Predictions of a model fitted to DFT for possibly hypothetical materials (not simulated directly).

ML-r2SCAN gives Ti3Mo (Cmcm) a density of 5.97 g/cm^3.
ML-r2SCAN gives Ba4CoFeN4 (P4/mmm) a cell volume per atom of 22.1 Å3/atom.
ML-r²SCAN+rVV10 and r²SCAN predicts that Pd2SnO6 (C2/m, #12) has an electron polaron stabilization energy of 50 meV.
ML-r2SCAN gives Ni5CoTl6 (Cmmm, #65) a highest plasma frequency ωp in any direction of 3.84 eV.
ML-r²SCAN+rVV10 and r²SCAN gives Sr2Sb6PbO12 (C2, #5) a Fröhlich coupling constant α for holes of 5.6.
ML-r²SCAN+U shifted to the HSE06 gap predicts that TiTcO4 (P21/c) has a Δn at 589 nm of 0.40.
ML-r2SCAN predicts that Zr3O3N2 (Cmcm, #63) has a universal anisotropy factor AU of 0.72.
ML-r²SCAN+rVV10 predicts that tetragonal Pt2Si (100) with a cubic LaSn3 (100) overlayer has a shortest nearest-neighbour distance across the interface of 2.72 Å.